Machine-learning estimates, not calculations

According to estimated r²SCAN, diffusion of magnesium-site yttrium via magnesium vacancies in magnesium monoxide in Fm-3m (rock-salt, 1- charge state) has a migration barrier of 2.93 eV.